Estimated by a model fitted to DFT

hexagonal HfB2(10-11)/cubic KBr(100) was studied in surrogate r2SCAN+rVV10 (remark: this method failed a lab check: work of separation), where its work of separation equals 0.74 J/m².

cubic ThP(100)/cubic Au(111) was studied in surrogate r2SCAN+rVV10, where its work of separation equals 2.03 J/m².

Fm-3m Cu(111) on P63/mmc Os(10-11) was studied in surrogate r2SCAN+rVV10, where its work of separation equals 4.54 J/m².

cubic Nb(110)/orthorhombic SrZrO3(001) was studied in surrogate r2SCAN+rVV10 (remark: this method failed a lab check: work of separation), where its work of separation equals 2.06 J/m².

Within surrogate r2SCAN+rVV10, cubic HoS(100)/rhombohedral LiPb(11-20) is found to have a work of separation of 0.87 J/m².

Within surrogate r2SCAN+rVV10, cubic Cr3Si(111)/cubic TmIn3(111) is found to have a work of separation of 3.22 J/m².

cubic YPt3(111)/cubic V(110) was studied in surrogate r2SCAN+rVV10, where its work of separation equals 4.78 J/m².

rhombohedral SrSn2As2(0001)/tetragonal AcOCl(001) was studied in surrogate r2SCAN+rVV10 (remark: this method failed a lab check: work of separation), where its work of separation equals 0.25 J/m².

Within surrogate r2SCAN+rVV10, cubic NbRuSb(110)/tetragonal InGaSb2(100) [zincblende (110)] is found to have a work of separation of 2.2 J/m².

monoclinic Pt5Se4(001)/orthorhombic Nb3B4(001) was studied in surrogate r2SCAN+rVV10, where its work of separation equals 3.02 J/m².

tetragonal Nb4O5(100)/trigonal Ho2O2Se(0001) was studied in surrogate r2SCAN+rVV10 (remark: this method failed a lab check: work of separation), where its work of separation equals 2.32 J/m².

Within surrogate r2SCAN+rVV10, hexagonal ZrNi3(0001)/cubic ScPt(111) is found to have a work of separation of 3.37 J/m².